Formula	Functional	Remark	Estimated Tauc gap [eV]
a-Sn0.11As0.43Se0.46	ML-r2SCAN with HSE06's shift	a learned potential made the glass; this method failed a lab check	1.1
amorphous silicon barium oxynitride (Ba/(Si+Ba) = 0.2, N/(N+O) = 0.48)	ML-r2SCAN with HSE06's shift	a learned potential made the glass; this method failed a lab check	4.8
amorphous Si55Ca23Al12B10 oxynitride with 34% N	ML-r2SCAN with HSE06's shift	a learned potential made the glass; this method failed a lab check	5.3
amorphous La57Sc43 oxynitride with 10% N	ML-r2SCAN with HSE06's shift	a learned potential made the glass; this method failed a lab check	3.7
a-Ag0.3Sb0.15Se0.55	ML-r2SCAN with HSE06's shift	a learned potential made the glass; this method failed a lab check	1.0
amorphous aluminum silicon titanium oxynitride (Si/(Al+Si+Ti) = 0.28, Ti/(Al+Si+Ti) = 0.21, N/(N+O) = 0.16)	ML-r2SCAN with HSE06's shift	a learned potential made the glass; this method failed a lab check	4.0
amorphous B60Al40 oxynitride with 11% N	ML-r2SCAN with HSE06's shift	a learned potential made the glass; this method failed a lab check	6.0
amorphous Ge61Sb14Te16Se9	ML-r2SCAN with HSE06's shift	a learned potential made the glass; this method failed a lab check	0.3
amorphous Ge25Se49Te26	ML-r2SCAN with HSE06's shift	a learned potential made the glass; this method failed a lab check	1.2
a-Zr0.79La0.11Nb0.1O2	ML-r2SCAN with HSE06's shift	a learned potential made the glass; this method failed a lab check	4.7
amorphous Hf49Y22La20Al9 oxide	ML-r2SCAN with HSE06's shift	a learned potential made the glass; this method failed a lab check	5.5
amorphous Si70Sr23Mg7 oxide	ML-r2SCAN with HSE06's shift	a learned potential made the glass; this method failed a lab check	6.4
amorphous Hf80La12Si8 oxynitride with 49% N	ML-r2SCAN with HSE06's shift	a learned potential made the glass; this method failed a lab check	3.3
a-Ge0.25As0.37Te0.28S0.1	ML-r2SCAN with HSE06's shift	a learned potential made the glass; this method failed a lab check	0.7
a-Si0.5La0.38Ca0.12O1.69	ML-r2SCAN with HSE06's shift	a learned potential made the glass; this method failed a lab check	6.3
a-Al0.09Ge0.23Se0.68	ML-r2SCAN with HSE06's shift	a learned potential made the glass; this method failed a lab check	1.7
a-Si0.14Te0.54S0.32	ML-r2SCAN with HSE06's shift	a learned potential made the glass; this method failed a lab check	0.7
amorphous hafnium silicon aluminum oxynitride (Si/(Hf+Si+Al) = 0.32, Al/(Hf+Si+Al) = 0.05, N/(N+O) = 0.48)	ML-r2SCAN with HSE06's shift	a learned potential made the glass; this method failed a lab check	3.7
a-P0.8Sc0.2O2.3	ML-r2SCAN with HSE06's shift	a learned potential made the glass; this method failed a lab check	6.6
a-Ge0.47As0.53	ML-r2SCAN with HSE06's shift	a learned potential made the glass; this method failed a lab check	0.6
a-Ti0.22Sn0.15Se0.63	ML-r2SCAN with HSE06's shift	a learned potential made the glass; this method failed a lab check	1.4
a-Sn0.52Zn0.21Zr0.18W0.09O1.88	ML-r2SCAN with HSE06's shift	a learned potential made the glass; this method failed a lab check	3.4
a-Ge0.16Sb0.5Se0.08S0.26	ML-r2SCAN with HSE06's shift	a learned potential made the glass; this method failed a lab check	0.4
a-Ni0.34As0.07Te0.37Se0.22	ML-r2SCAN with HSE06's shift	a learned potential made the glass; this method failed a lab check	1.3
amorphous Bi91Fe9 oxide	ML-r2SCAN with HSE06's shift	a learned potential made the glass; this method failed a lab check	3.0
amorphous Si53Y28Sr12La7 oxynitride with 39% N	ML-r2SCAN with HSE06's shift	a learned potential made the glass; this method failed a lab check	4.4
a-Hf0.49Ba0.37Nb0.14O1.7	ML-r2SCAN with HSE06's shift	a learned potential made the glass; this method failed a lab check	4.9
amorphous Al49Si27B24 oxynitride with 24% N	ML-r2SCAN with HSE06's shift	a learned potential made the glass; this method failed a lab check	5.5
amorphous Pt63Ir23B14 oxynitride with 18% N	ML-r2SCAN with HSE06's shift	a learned potential made the glass; this method failed a lab check	3.1
amorphous Mo70Ba30 oxide	ML-r2SCAN with HSE06's shift	a learned potential made the glass; this method failed a lab check	4.3
a-Ta0.41Ti0.34Al0.25O2.08	ML-r2SCAN with HSE06's shift	a learned potential made the glass; this method failed a lab check	4.3
a-Ge0.17C0.18S0.65	ML-r2SCAN with HSE06's shift	a learned potential made the glass; this method failed a lab check	2.5